However they are worded, all statements below give machine-learned estimates of the named method's results, not calculations or measurements. Some random noise has been added.

In this work, the binding energy (drop in energy from two distant neutral defects to one neutral pair) for Sn on the Mo sublattice next to one Mg atom in place of a host Mo atom in bulk 2H-MoS2 at the ML-predicted HSE06 level is about 0.8 eV.
The ML-predicted HSE06 result for the neutral-pair binding energy of a complex of F substituting for O and Cr at an interstitial site at nearest-neighbour separation in HfO2 (Pca21) is about 0.05 eV.
For the 1NN complex of the Cl interstitial with interstitial Ru in GaP (F-43m), the pair binding energy (neutral charge states, negative if unbound) expected from ML-predicted HSE06 is 1.94 eV.
The ML-predicted HSE06 result for the defect-defect binding energy of the 1NN complex of Co occupying one W site with the Nb_i defect in bulk 2H-WSe2 (remark: all defects neutral) is about 4.41 eV.
The ML-predicted HSE06 prediction for the pair binding energy (neutral charge states, negative if unbound) of the nearest-neighbour configuration of vanadium at an interstitial site and a single Cr interstitial in θ-Al2O3 is about 2.61 eV.
The ML-predicted HSE06 value of the binding energy (neutral pair relative to its separate neutral parts, positive if bound) for Br substituting for O as a nearest neighbour of the Cl-on-O substitution in hexagonal La2O3 is -1.0 eV.
If ML-predicted HSE06 is used for an interstitial Au atom directly beside the Mn interstitial in hafnon, HfSiO4, the resulting defect binding energy (pair and separate parts all uncharged, positive means bound) is about 2.4 eV.
If ML-predicted HSE06 is used for interstitial Li immediately neighbouring one Al atom in place of a host Zn atom in ZnS, the resulting neutral binding energy (referenced to the two isolated neutral defects, positive if pairing is favoured) is about 1.0 eV.
